Estimates from a network trained on simulations:

At the ML-DFT (r2SCAN) level, 64.6ZnO–22In$_2$O$_3$–13.4SnO$_2$ glass (mol%) (remark: a learned potential made the glass) shows a dielectric constant κ (static) of 14.7.
According to ML-DFT (r2SCAN), 49.1ZrO$_2$–19.8Al$_2$O$_3$–31.1TiO$_2$ glass (mol%) (remark: a learned potential made the glass) has a dielectric constant κ (static) of 19.4.